formula  symmetry  system  functional  remark  result
Ta–Cr–Se glass (40 at.% Ta, 15 at.% Cr and 45 at.% Se)  -  -  ML-r2SCAN+rVV10  a learned potential made the glass  Young's modulus 69 GPa
La₅In₂Bi₂  No. 64  -  ML-r2SCAN+rVV10  -  estimated band gap 0.00 eV
KMgSbTe₃  No. 11  -  ML-DFT-r2SCAN  -  electronic permittivity by r2SCAN 8.5
C₆H₆AgN₃O₄  No. 14  -  ML-r2SCAN+rVV10  -  hole mass 8.4 m_e
amorphous Ti53Pd47 oxynitride with 26% N  -  -  ML-r2SCAN+rVV10  a learned potential made the glass  Young's modulus 110 GPa
La(001)/rutile-type OsO₂(101) interface  -  -  ML-r2SCAN+rVV10  this method failed a lab check  work of separation 4.47 J/m²
CaAg₂ZrCl₈  No. 47  -  ML-DFT-r2SCAN  -  hole mass 2.09 m_e
tetragonal strontium magnesium tungstate  -  -  ML-DFT-HSE06  without LO-TO splitting  highest zone-center phonon 869 cm-1
a-SiO₂/a-HfO₂ heterostructure with a ternary oxide interlayer of 75 cation% Th and 25 cation% Ce  -  -  ML-DFT-r2SCAN  a learned potential made the glass; this method failed a lab check; the HfO2 is largely crystalline  threshold shift -0.440 V
Y2ScIr2  P4/mbm  (100) surface  ML-DFT-r2SCAN  -  work function 3.24 eV
bilayer VFeSe₃  -  -  ML-r2SCAN+rVV10  this method failed a lab check  work of separation 0.328 J/m²
BaTi3(BO3)4  C2  -  ML-DFT-HSE06  -  estimated band gap 1.78 eV
Y24FeSi7  Pm  (10-2) surface  ML-DFT-PBEsol  -  work function 3.11 eV
AsTe₂  No. 12  Se at the As position  an ML model of the study of a defect (r2SCAN+rVV10, against HSE06's band edges)  further charges may be stable  defect's formation energy in mid-gap, under the growth that favours it 0.70 eV
SrNiHf₇O₁₆ (010)  No. 1  -  ML-DFT-r2SCAN  -  ionization potential 5.79 eV
LiCaSn₄N₄ (001)  No. 10  -  ML-r2SCAN+rVV10  -  work function 4.58 eV